Compound & Space group & Functional & Elastic stiffness C66 [GPa] \\
\hline
ScW$_{3}$S$_{8}$ & Pmm2 & ML-r²SCAN+rVV10 & 50.3 \\